# Estimates from a network trained on simulations for materials that may not exist

With ML-r2SCAN meta-GGA, we obtain for As8Co13Mn5 (P6/mmm) a formation enthalpy of -0.2 eV atom⁻¹.

With ML-r²SCAN+U, we obtain for sodium cuprate(III) (P2_1/c) a formation enthalpy of -1.1 eV atom⁻¹.